Output of a DFT surrogate for real and hypothetical materials:

| Crystal | Symmetry | Theory | Δn(λ → ∞) |
|---|---|---|---|
| KZnIrH6 | P21/c | ML-r2SCAN shifted to the HSE06 gap | 0.13 |